{"formula": "Sc2VTe3 (scandium vanadium telluride)", "sg": "P63/mcm", "case": "(11-21)-oriented surface", "xc": "ML-r2SCAN+rVV10", "electron work function [eV]": 3.76}
{"formula": "BaNb2Sb2 (barium niobium antimonide)", "sg": "I4/mmm", "case": "(213)-oriented surface", "xc": "ML-r2SCAN", "electron work function [eV]": 3.52}
{"formula": "CaLaHf2Bi2N6(01-11)", "sg": "P3m1", "xc": "ML-r2SCAN", "electron work function [eV]": 3.21}
{"formula": "intermetallic Th2Cu2Mg(201)", "sg": "P4/mbm", "xc": "ML-r2SCAN", "electron work function [eV]": 3.34}
{"formula": "Rh2CaSi (rhodium calcium silicide)", "sg": "Pnma", "case": "(001)-oriented surface", "xc": "ML-r2SCAN", "electron work function [eV]": 3.35}
{"formula": "intermetallic ScTaPd6(101)", "sg": "P4/mmm", "xc": "ML-r2SCAN", "electron work function [eV]": 4.40}
{"formula": "La2NiHfS5 (lanthanum nickel hafnium sulfide)", "sg": "Cmc21", "case": "(100)-oriented surface", "xc": "ML-r2SCAN+rVV10", "electron work function [eV]": 3.93}
{"formula": "Nb6CoGa", "sg": "Pm-3", "case": "(100) surface", "xc": "ML-r2SCAN", "electron work function [eV]": 4.03}
{"formula": "Li4Nd3Ge4 (lithium neodymium germanide)", "sg": "Immm", "case": "(100)-oriented surface", "xc": "ML-r2SCAN", "electron work function [eV]": 3.44}
{"formula": "BaCrN3 (barium chromium nitride)", "sg": "P21/m", "case": "(100)-oriented surface", "xc": "ML-r2SCAN", "electron work function [eV]": 2.52}
{"formula": "intermetallic MoCaAl2(213)", "sg": "I4/mmm", "xc": "ML-r2SCAN", "electron work function [eV]": 3.14}
{"formula": "Ti5RuV3", "sg": "P63/mcm", "case": "(10-10) surface", "xc": "ML-r2SCAN", "electron work function [eV]": 3.85}
{"formula": "Zr3W2C4 (zirconium tungsten carbide)", "sg": "P-3m1", "case": "(11-20)-oriented surface", "xc": "ML-r2SCAN", "electron work function [eV]": 3.64}
{"formula": "ZrAl3P", "sg": "P4mm", "case": "(201) surface", "xc": "ML-r2SCAN", "electron work function [eV]": 4.14}
{"formula": "MoRh5Ga4", "sg": "P4/mmm", "case": "(110) surface", "xc": "ML-r2SCAN", "electron work function [eV]": 4.82}
{"formula": "intermetallic Mg5In5Au2(311)", "sg": "C2/m", "xc": "ML-r2SCAN", "electron work function [eV]": 3.94}